Formula  Functional  Density [g/cm³]
a-Te-Sc-O-N (cation ratio Te:Sc = 73:27, N/(N+O) = 0.4)  an ML model of a learned potential  4.61
a-Si–As–Sb–S (10 at.% Si, 16 at.% As, 8 at.% Sb and 66 at.% S)  an ML model of a learned potential  2.69
a-Ge-Sc-O-N (cation ratio Ge:Sc = 53:47, N/(N+O) = 0.34)  an ML model of a learned potential  4.04
amorphous Te85Sc15 oxide  an ML model of a learned potential  4.58